Predictions of a model fitted to DFT.

We ran ML-r2SCAN+rVV10 with HSE06 band edges on an Ag interstitial (Ag_i) in AgAl5S8 (space group P-42m) (remark: further charges may be stable) and found that its (0/+1) defect level above the top of the valence band is 2.60 eV.